| Formula | Space group | Theory | Room-temperature resistivity [μΩ·cm] |
|---|---|---|---|
| ScAu$_{2}$Zn$_{2}$Ga | P$\bar{3}$m1 | ML-r2SCAN meta-GGA | 23 |